Estimates, from a fitted model

ML-estimated heat conductivity [W/(m K)]
CoLi4Pt5 66
Si0.8Ge0.2FO0.43 2.2
Ba0.06Ca3.94SmAs3O10 1.6
Ce4Ge3O12 3.0
TbGeTe3 1.0
PbMo0.73W0.27O4 (space group #88) 1.5
YBrO 3.9
Sr4NbInO8 1.5
Pb0.58Cd0.42La 2.9
LiEr(WO4)2 2.8
Sc0.9Zr0.1NiSb 5.7
Co0.98Ni0.02As2.92 11
Tl3V2S4 0.9
YbMg2Cl2 4.1
Eu2Mn2O7 4.0
Cd0.2Hg0.8Nb4Se8 1.3
NiGe3P4 9
Zr5BeSb3 10
SnP2 15
Sr4GdB3O10 1.5
Na2Li2Ho2Te5 1.0
Zn2Sn3Cl10 0.64
CdSnSb2 3.4
MgSb2Si 10
BaTbAgSe3 1.0
Zn3Si2Te6 2.1
Ca2MgAs2 2.2
PrW (space group #63) 12
RbLuW2O8 2.7
NaTaIBr5 0.59
Cd0.16Hg0.84Te 0.9
ReBr2 3.3